Output of a DFT surrogate for possibly hypothetical materials

ML-r²SCAN run on tetragonal CeTh₇Pa₈Ta₈ (P4mm, no. 99) finished: maximum magnetic moment on an individual atom = 0.61 μ_B